- amorphous Zr71Si21Hf8 oxide: ML-DFT-r2SCAN (remark: a learned potential made the glass) low-frequency dielectric constant 18.1